Predictions of a model fitted to DFT:

ML-r²SCAN and r²SCAN+rVV10 run on Mn₂Sc₁₀Hf₅Ca₃Te₃₀ in #146 finished: total (electronic + ionic) dielectric constant = 20.6
ML-HSE06 run on Cd₂V₂Dy₂Li₂O₁₁ in #35 (remark: 4f levels left out) finished: estimated energy band gap = 4.30 eV
ML-r²SCAN with hybrid band edges run on amorphous Sm2Si2O7 on monolayer WSe2 (remark: a learned potential made the glass; this method failed a lab check; 4f levels left out) finished: conduction-band edge of Sm₂Si₂O₇ above that of WSe₂ = 2.19 eV
ML-r²SCAN with HSE06's shift run on amorphous Cr58Ca42 oxynitride with 41% N (remark: a learned potential made the glass; this method failed a lab check) finished: estimated band gap energy by the Tauc method = 3.25 eV
ML-r²SCAN run on ScTb₃N₄(101̄) slab in #13, from the bulk band edges (remark: 4f levels left out) finished: valence band maximum below the vacuum level = 3.36 eV
ML-r²SCAN run on Sc₃Lu₂Nd₂PrO₁₂ in #146 finished: average linear thermal expansion coefficient at 300 K = 8.2 10⁻⁶/K
an ML model of a dielectric-dependent hybrid + SOC run on Y0.5Bi0.5LuO3/NaNbO3 on KTaO3(001) (remark: this method failed a lab check) finished: valence-band edge of Y₀.₅Bi₀.₅LuO₃ above that of NaNbO₃ = 0.98 eV
ML-r²SCAN run on Ir₈Bi₃Sb₅Te₅S₃ in #2 finished: E_form = -0.43 eV per atom
ML-HSE06 with spin-orbit coupling where it matters, over all directions run on ZnAg₂GeTe₄ in #1, carriers: electrons finished: conduction-band effective mass = 0.191 m0
ML-r²SCAN+rVV10 run on amorphous P85Ti15 oxide (remark: a learned potential made the glass) finished: density (d) = 2.75 g/cm^3
ML-HSE06 + SOC run on In0.8125Ga0.1875As/In0.5Al0.5P on InP(001) (remark: this method failed a lab check) finished: conduction-band edge of In₀.₅Al₀.₅P above that of In₀.₈₁₂₅Ga₀.₁₈₇₅As = 0.76 eV
ML-r²SCAN run on MnPbSrO₄ in #19 (remark: without LO-TO splitting) finished: ω_max(Γ) = 640 cm^-1
ML-r²SCAN run on Sn₂Ti₂La₄O₁₃ in #89 (remark: without LO-TO splitting) finished: ω_max(Γ) = 722 cm^-1
ML-r²SCAN+rVV10 run on GaInCa₂S₅ in #36 finished: effective mass (holes) = 1.58 m0
ML-r²SCAN+rVV10 run on TlTe₂ in #63 finished: E_form = -0.15 eV per atom
ML-r²SCAN run on Hg₃Mg₂Tm₃Y₂O₁₁ in #11 finished: isotopically pure average lattice thermal conductivity at 300 K (r2SCAN, BTE) = 4.2 W m-1 K-1